Predictions of a model fitted to DFT for possibly hypothetical materials.

B6 Hf1 Y2 (Pbam) by ML-DFT (r2SCAN) -> unscreened plasma frequency 3.38 eV
B2 Hf1 O6 Sr1(0001) slab (R-3) by ML-DFT (r2SCAN) -> ionization potential (IP) 4.59 eV